Machine-learning estimates, not calculations

β-gallia-structured Ga$_2$O$_3$(010) with a Na(110) overlayer by ML-estimated r2SCAN+rVV10 (remark: this method failed a lab check: a work of adhesion's change between two substrates) -> ideal work of separation (W$_{sep}$) 1.93 J/m^2
orthorhombic YGe(010) grown on rutile-type RuO$_2$(101) by ML-estimated r2SCAN+rVV10 -> separation work 3 J/m^2
inverse perovskite Ti$_3$InN(100) grown on hexagonal WN(10-10) by ML-estimated r2SCAN+rVV10 -> separation work 4.5 J/m^2
cubic Laves phase NdMg$_2$(100) grown on orthorhombic WTe$_2$(001) by ML-estimated r2SCAN+rVV10 -> separation work 1.17 J/m^2
L12 VRh$_3$(111) grown on cubic RbCl(100) by ML-estimated r2SCAN+rVV10 (remark: this method failed a lab check: work of separation) -> separation work 0.57 J/m^2
orthorhombic Nb$_3$B$_4$(001) grown on cubic Laves phase MgCu$_2$(100) by ML-estimated r2SCAN+rVV10 -> separation work 3.44 J/m^2
R-3m NaInSe2(10-11) on Fd-3m Ge(100) by ML-estimated r2SCAN+rVV10 -> separation work 0.93 J/m^2
orthorhombic ZrPtGe(100) grown on cubic YMg(110) by ML-estimated r2SCAN+rVV10 -> separation work 2.91 J/m^2
Pmc21 InGaN2(010) [wurtzite (10-10)] on Pnma LaRhO3(110) by ML-estimated r2SCAN+rVV10 -> separation work 2.06 J/m^2
tetragonal Zr$_2$Ni(211) grown on hexagonal NbAu$_2$(10-11) by ML-estimated r2SCAN+rVV10 -> separation work 4.02 J/m^2
rhombohedral Ti$_2$O$_3$(0001) grown on hexagonal PbI$_2$(0001) by ML-estimated r2SCAN+rVV10 (remark: this method failed a lab check: work of separation) -> separation work 0.2 J/m^2
tetragonal TiGa$_3$(001) grown on β-DyH$_2$(111) by ML-estimated r2SCAN+rVV10 -> separation work 1.95 J/m^2
rhombohedral PtTe(0001) grown on hexagonal SrP(10-10) by ML-estimated r2SCAN+rVV10 (remark: this method failed a lab check: work of separation) -> separation work 0.93 J/m^2
tetragonal PdHg(110) grown on cubic Laves phase PrMg$_2$(110) by ML-estimated r2SCAN+rVV10 -> separation work 2.41 J/m^2
body-centered cubic K(100) grown on WC-type ZrTe(11-20) by ML-estimated r2SCAN+rVV10 -> separation work 0.61 J/m^2
La-terminated La$_2$SiO$_5$(010) with a Zn(0001) overlayer by ML-estimated r2SCAN+rVV10 (remark: this method failed a lab check: a work of adhesion's change between two substrates) -> ideal work of separation (W$_{sep}$) 0.78 J/m^2
cubic LaB$_6$(111) grown on monoclinic Ni$_3$Sn$_4$(100) by ML-estimated r2SCAN+rVV10 -> separation work 2.03 J/m^2
Fm-3m K2S(110) on P63/mmc LaSeF(0001) by ML-estimated r2SCAN+rVV10 -> separation work 0.9 J/m^2
orthorhombic Pt$_2$Ge$_3$(100) grown on body-centered cubic V(110) by ML-estimated r2SCAN+rVV10 -> separation work 3.96 J/m^2
orthorhombic Y$_4$C$_5$(010) grown on tetragonal Ta$_3$B$_2$(110) by ML-estimated r2SCAN+rVV10 -> separation work 3.5 J/m^2
P-6m2 WC(11-20) on I4/mmm MoSi2(101) by ML-estimated r2SCAN+rVV10 -> separation work 3.76 J/m^2
orthorhombic perovskite SrNbO$_3$(010) grown on PbFCl-type LaSF(001) by ML-estimated r2SCAN+rVV10 (remark: this method failed a lab check: work of separation) -> separation work 1.58 J/m^2
cubic Rb$_2$S(110) grown on cubic Na$_2$Se(110) by ML-estimated r2SCAN+rVV10 -> separation work 0.38 J/m^2
inverse perovskite Ti$_3$AlN(110) grown on cubic ZnTe(100) by ML-estimated r2SCAN+rVV10 (remark: this method failed a lab check: work of separation) -> separation work 2.49 J/m^2
ε-Ni$_3$N(11-21) grown on trigonal TiSe$_2$(0001) by ML-estimated r2SCAN+rVV10 -> separation work 1.33 J/m^2
hexagonal MoN(11-20) grown on pyroxene-type BiGaO$_3$(010) by ML-estimated r2SCAN+rVV10 (remark: this method failed a lab check: work of separation) -> separation work 1.47 J/m^2
trigonal CaI$_2$(0001) grown on rhombohedral Ba$_2$NF(0001) by ML-estimated r2SCAN+rVV10 -> separation work 0.27 J/m^2
monoclinic Ni$_3$Sn$_4$(20-1) grown on monoclinic Ni$_5$Ge$_3$(100) by ML-estimated r2SCAN+rVV10 -> separation work 2.76 J/m^2
body-centered tetragonal Pa(110) grown on orthorhombic AuSn$_4$(010) by ML-estimated r2SCAN+rVV10 -> separation work 2.3 J/m^2
tetragonal Ti$_5$Te$_4$(100) grown on cubic Rb$_2$TeCl$_6$(110) by ML-estimated r2SCAN+rVV10 (remark: this method failed a lab check: work of separation) -> separation work 0.59 J/m^2
hexagonal TaS$_2$(0001) grown on body-centered cubic Na(110) by ML-estimated r2SCAN+rVV10 -> separation work 1.77 J/m^2
chalcopyrite AgInTe$_2$(001) grown on B1 MgO(100) by ML-estimated r2SCAN+rVV10 -> separation work 0.3 J/m^2